LaMg₃₀PdSe₃₂ (Cm) by ML-HSEsol -> heat of formation -1.38 eV per atom
AlAs₂BiI₇ (P321) by ML-r2SCAN+U+rVV10 -> heat of formation -0.40 eV per atom
ordered ZnSe₀.₇₅S₀.₂₅ (I4̄2m) by ML-r2SCAN+rVV10 -> heat of formation -0.87 eV per atom
As₈Cr₂Ge₃Ru₄Sn (Pmm2) by ML-DFT-r2SCAN -> heat of formation -0.27 eV per atom